Surrogate-model predictions

Compound; Method; Remark; Interface separation energy [J/m^2]
TiIr3(111)/Ba3P2O8(0001) junction; estimated r2SCAN+rVV10; this method failed a lab check: work of separation; 0.76
KCl(100)/YCuS2(100) junction; estimated r2SCAN+rVV10; -; 0.3
F-43m TmNiSb(110) on R-3c LaAlO3(11-20); estimated r2SCAN+rVV10; -; 1.45
Fm-3m NiO(100) on P63/mmc YCuO2(11-20); estimated r2SCAN+rVV10; -; 1.38